CaZn2Ti [I4/mmm] was studied in ML-r²SCAN, where its Drude plasma frequency equals 3.32 eV. the Tl (0001)–1L-MoTe2 interface was studied in ML-r2SCAN+rVV10, where its unrelaxed work of separation W_sep equals 0.48 J m-2. Sc3Ti12Si3BiC4 [Pnma] was studied in ML-r²SCAN, where its Drude plasma frequency equals 1.68 eV. Within ML-r²SCAN, the FeThSi(110) surface [I41md] is found to have a surface energy per unit area of 1.46 J m-2. a NbAu2 (11-20) (P6/mmm)/ZnS (110) (F-43m) stack was studied in ML-r2SCAN+rVV10 with HSE06 band edges (remark: this method failed a lab check), where its electron barrier height equals 1.35 eV. amorphous Cu48In44W8 oxide was studied in ML-r2SCAN+rVV10 (remark: a learned potential made the glass), where its formation energy equals -1.62 eV/atom. ZnSi3O7 [R-3] was studied in ML-r²SCAN, where its K_0 equals 83 GPa. In/Si site exchange in In2ZnSi2SbN5 [P21/c] (charge: 0) was studied in ML-r²SCAN, where its energy cost of swapping two nearby atoms equals 3.09 eV.